MgPd contact on Si (001) | ML-r²SCAN with HSE06 band edges (remark: this method failed a lab check) | electron barrier 0.5 eV
Hf2Si contact on AlGaN2 (0001) | ML-r²SCAN with HSE06 band edges (remark: this method failed a lab check) | electron barrier 0.8 eV
Be on N-terminated diamond(110) | ML-r²SCAN with HSE06 band edges (remark: this method failed a lab check) | electron barrier 2.4 eV
Nb2AlC contact on Si (001) | ML-r²SCAN with HSE06 band edges (remark: this method failed a lab check) | electron barrier 0.3 eV
TiCu contact on GaP (001) | ML-r²SCAN with HSE06 band edges (remark: this method failed a lab check) | electron barrier 1.1 eV
ZrZn2 on diamond(111) | ML-r²SCAN with HSE06 band edges (remark: this method failed a lab check) | electron barrier 4.0 eV
Y2In contact on AlGaN2 (10-10) | ML-r²SCAN with HSE06 band edges (remark: this method failed a lab check) | electron barrier 1.8 eV
Ru2B3 contact on GaP (110) | ML-r²SCAN with HSE06 band edges (remark: this method failed a lab check) | electron barrier 1.1 eV